Estimates, from a fitted model

For each compound: ML-estimated lattice constant a [Å]; ML-estimated bulk modulus B [gigapascals]
MgHfI6 (Fm-3m) = 9.38 15.5
CoO5P (P4/mmm) = 5.774 34.9
GdRbCs2F6 (Fm-3m) = 9.44 29.7
Sb2GdAs2 (P6_3/mmc) = 4.652 58
Sn2AgF5 (P4_2/nbc) = 7.84 22.3
Cu2HgBr4 (I-42m) = 6.097 22.3
Pt4Zn8Ho16Sr17O57 (I4/m) = 10.83 138
CuCo0.29Sn1.71S4 (Fd-3m) = 10.99 71
Gd2IO (P6_3/mmc) = 3.775 62
As0.17CNb2S0.83 (P6_3/mmc) = 3.336 203
SnCu2Sr (Fm-3m) = 6.33 56
SrRu0.69Mn0.31O3 (I4/mcm) = 5.392 153
Bi3.79S2.4Se0.6 (R-3m) = 4.137 46.6
SrV2Ni3H2O10 (R-3m) = 6.54 90
Zn2Sb2O5 (P-3m1) = 7.70 52
Fe4Ga8Sc (I4/mmm) = 7.84 119
MnIrGe2 (P213) = 5.956 144
IrTb4B13 (P4/mnc) = 7.95 181
CaCu3Bi4O12 (Im-3) = 8.63 134
InGeNO2 (P6_3/mcm) = 5.719 132
Ba4KFeS8 (I4/mmm) = 9.51 36.1
KTmSe2 (R-3m) = 4.150 41.1
MnRh4SiB2 (I4/mcm) = 6.61 234
HoKSe2 (R-3m) = 4.175 40.4
PbZnY (P6_3/mmc) = 4.489 64
C0.13Mg0.87 (Fm-3m) = 9.45 50.0
Fe0.2475Ba0.0825VSe2 (P-3m1) = 7.47 59
Mo2SrBe3O9 (P6_3/mmc) = 6.86 71
SePt (P4_2/mmc) = 3.571 108
ZnMg3 (P6_3/mmc) = 5.966 41.9
NiSc2Ge2 (P4/mbm) = 7.43 111
Fe0.52V1.48O3 (R-3c) = 5.716 173